Estimates from a network trained on simulations for real and hypothetical materials (not calculations).

Q: What does ML-r2SCAN meta-GGA give for Sc3MoFe4 (P4/mmm)?
A: The bare plasma frequency ωpl is 3.22 eV.

Q: What does ML-r2SCAN, from the Fermi surface give for Pa3Tc2PdSn3 (P-62m)?
A: The average unscreened plasma frequency is 2.06 eV.

Task: estimate the ML-r2SCAN meta-GGA result for Sc2Rh6B (Fm-3m).
Answer: bare plasma frequency ωpl 5.03 eV

Task: estimate the ML-r2SCAN meta-GGA result for ScZnGa6 (Cmmm).
Answer: bare plasma frequency ωpl 6.64 eV